Machine-learning estimates, not calculations

Calculations on P6422 TaSi2(0001) on P6/mmm LaGa2(0001) with ML-predicted r2SCAN+rVV10 yield a work of separation of 2.8 J/m². Calculations on ZnPdF6(0001) on top of NiTiO3(0001) with ML-predicted r2SCAN+rVV10 yield a work of separation of 2.2 J/m². Calculations on Bi(0001) on Ta-ended TaN(10−11) (tungsten carbide structure) with ML-predicted r2SCAN+rVV10 (remark: this method has passed no lab check, and failed one on pairs that react) yield a work of separation of 1.6 J/m². Calculations on Cu(111) deposited on LaPO4(001) (monazite type) with ML-predicted r2SCAN+rVV10 (remark: this method failed a lab check: a work of adhesion's change between two substrates) yield a work of separation of 0.7 J/m². With ML-predicted r2SCAN+rVV10, we obtain for NbRh3(110) on top of LiC(011) (remark: this method failed a lab check: work of separation) a work of separation of 2.3 J/m². With ML-predicted r2SCAN+rVV10, we obtain for TiO2(100) (P42/mnm) on top of PrOI(001) a work of separation of 0.2 J/m². Calculations on SrRuO3(010) on top of PaAs2(001) with ML-predicted r2SCAN+rVV10 yield a work of separation of 4.1 J/m². With ML-predicted r2SCAN+rVV10, we obtain for fcc Co(110) on top of V8N(110) a work of separation of 5.1 J/m². With ML-predicted r2SCAN+rVV10, we obtain for Al3Sc(111) deposited on TiO2-terminated BaTiO3(001) (cubic perovskite type) (remark: this method failed a lab check: a work of adhesion's change between two substrates) a work of separation of 1.8 J/m². With ML-predicted r2SCAN+rVV10, we obtain for Fd-3m ZnRh2O4(110) on Fm-3m MgO(100) a work of separation of 1.3 J/m². Calculations on Im-3m V(110) on Fm-3m NdSe(100) with ML-predicted r2SCAN+rVV10 yield a work of separation of 2.3 J/m². Calculations on HfSi(001) on top of Ga2Se3(010) with ML-predicted r2SCAN+rVV10 (remark: this method failed a lab check: work of separation) yield a work of separation of 1.3 J/m². Calculations on La(001) deposited on ZrO2(210) (polar orthorhombic hafnia structure) with ML-predicted r2SCAN+rVV10 (remark: this method failed a lab check: a work of adhesion's change between two substrates) yield a work of separation of 1.7 J/m². With ML-predicted r2SCAN+rVV10, we obtain for Pb(100) on top of MoGe2(100) a work of separation of 1.6 J/m². With ML-predicted r2SCAN+rVV10, we obtain for Cmcm V2B3(010) on R-3 NaBiO3(0001) (remark: this method failed a lab check: work of separation) a work of separation of 5.5 J/m². Calculations on Pb(111) deposited on ZrC(110) (rock salt type) with ML-predicted r2SCAN+rVV10 (remark: this method has passed no lab check, and failed one on pairs that react) yield a work of separation of 2.2 J/m². With ML-predicted r2SCAN+rVV10, we obtain for Im-3m W(110) on P-62m TaN(10-10) a work of separation of 4.7 J/m². Calculations on Nb3Pt(110) on top of Ba5Nb4O15(0001) with ML-predicted r2SCAN+rVV10 (remark: this method failed a lab check: work of separation) yield a work of separation of 1.7 J/m². Calculations on Li2Se(111) on top of BaCu2Se2(100) with ML-predicted r2SCAN+rVV10 yield a work of separation of 0.9 J/m². With ML-predicted r2SCAN+rVV10, we obtain for I4/m Ti4O5(101) on Im-3m W(111) a work of separation of 4.4 J/m². Calculations on Co(0001) deposited on LaScO3(010) (orthorhombic perovskite type) with ML-predicted r2SCAN+rVV10 (remark: this method failed a lab check: a work of adhesion's change between two substrates) yield a work of separation of 1.3 J/m². Calculations on Sn2S3(001) on top of CuPN2(100) with ML-predicted r2SCAN+rVV10 yield a work of separation of 1 J/m². Calculations on Zr(0001) deposited on Nb2O5(111) (B-type pentoxide type) with ML-predicted r2SCAN+rVV10 (remark: this method failed a lab check: a work of adhesion's change between two substrates) yield a work of separation of 3.6 J/m². Calculations on Pm-3m AuZn(100) on Fm-3m Co2FeAl(100) with ML-predicted r2SCAN+rVV10 yield a work of separation of 3.8 J/m². With ML-predicted r2SCAN+rVV10, we obtain for MoP(10-10) on top of Mn2Au(110) a work of separation of 2.8 J/m². With ML-predicted r2SCAN+rVV10, we obtain for Sr2Nb5O9(001) on top of ErSb(100) a work of separation of 1.7 J/m². With ML-predicted r2SCAN+rVV10, we obtain for VP(10-10) on top of AuZn(100) a work of separation of 2.1 J/m². Calculations on Fm-3m Rh(110) on R-3m MgAl2Se4(0001) with ML-predicted r2SCAN+rVV10 (remark: this method failed a lab check: work of separation) yield a work of separation of 1.1 J/m². With ML-predicted r2SCAN+rVV10, we obtain for HfSiS(001) on top of Bi2Te2S(0001) (remark: this method failed a lab check: work of separation) a work of separation of 0.3 J/m². With ML-predicted r2SCAN+rVV10, we obtain for MgB2(10-10) on top of AlInAs2(001) [zincblende (100)] (remark: this method failed a lab check: work of separation) a work of separation of 1.5 J/m². With ML-predicted r2SCAN+rVV10, we obtain for PdTe(0001) on top of TbHg(110) a work of separation of 2.4 J/m². With ML-predicted r2SCAN+rVV10, we obtain for TaRuSb(110) on top of PtO2(010) a work of separation of 4.3 J/m².